formula	space group	theory	predicted energy band gap [eV]
CsAl3Y3S3	P4mm, tetragonal	ML-HSE06	0.00